Estimated by a model fitted to DFT

cubic Pt(110)/cubic ThN(111) was studied in ML-predicted r2SCAN+rVV10, where its work of separation W$_{sep}$ equals 5.55 J/m^2. cubic Si(111) on a cubic Rb2PtCl6(111) substrate was studied in ML-predicted r2SCAN+rVV10, where its work of separation W$_{sep}$ equals 1.15 J/m^2. P-3m1 PtS2(0001) on P63mc GaN(0001)B was studied in ML-predicted r2SCAN+rVV10, where its work of separation W$_{sep}$ equals 0.75 J/m^2. orthorhombic PbBr$_{2}$(001)/rhombohedral RbHoSe$_{2}$(10-14) was studied in ML-predicted r2SCAN+rVV10, where its work of separation W$_{sep}$ equals 0.44 J/m^2. Pm-3m YAg(100) on Im-3m Nb(110) was studied in ML-predicted r2SCAN+rVV10, where its work of separation W$_{sep}$ equals 2.84 J/m^2. I4/mmm Bi2O2Te(103) on P21/m In6S7(100) was studied in ML-predicted r2SCAN+rVV10, where its work of separation W$_{sep}$ equals 0.59 J/m^2. Within ML-predicted r2SCAN+rVV10, TiSi$_{2}$(001) [Fddd]/hexagonal NiSb(10-11) is found to have a work of separation W$_{sep}$ of 3.25 J/m^2. Within ML-predicted r2SCAN+rVV10, cubic InP(100)/orthorhombic Ba$_{3}$P$_{4}$(010) is found to have a work of separation W$_{sep}$ of 0.99 J/m^2. I4/mmm TiGa3(101) on I4/mcm Mo5Si3(101) was studied in ML-predicted r2SCAN+rVV10, where its work of separation W$_{sep}$ equals 3.82 J/m^2. Ir(001)/YSi(111) (CrB type) was studied in ML-predicted r2SCAN+rVV10 (remark: this method has passed no lab check, and failed one on pairs that react), where its work of separation W$_{sep}$ equals 4.49 J/m^2. Within ML-predicted r2SCAN+rVV10, cubic InTe(111)/hexagonal Ti$_{2}$AlC(0001) is found to have a work of separation W$_{sep}$ of 2.74 J/m^2. tetragonal Ta$_{2}$Se(001)/orthorhombic SrSi$_{6}$N$_{8}$(100) was studied in ML-predicted r2SCAN+rVV10 (remark: this method failed a lab check: work of separation), where its work of separation W$_{sep}$ equals 0.66 J/m^2. orthorhombic ZrSi$_{2}$(001)/tetragonal CdSnAs$_{2}$(110) was studied in ML-predicted r2SCAN+rVV10 (remark: this method failed a lab check: work of separation), where its work of separation W$_{sep}$ equals 1.3 J/m^2. Within ML-predicted r2SCAN+rVV10, tetragonal CoPt(001)/tetragonal Nb$_{5}$Se$_{4}$(110) is found to have a work of separation W$_{sep}$ of 2.56 J/m^2. Within ML-predicted r2SCAN+rVV10, cubic ZrN(100) on a cubic K2PtCl6(100) substrate (remark: this method failed a lab check: work of separation) is found to have a work of separation W$_{sep}$ of 0.79 J/m^2. Within ML-predicted r2SCAN+rVV10, cubic ZnSe(110)/tetragonal CuAlSe$_{2}$(103) is found to have a work of separation W$_{sep}$ of 0.44 J/m^2.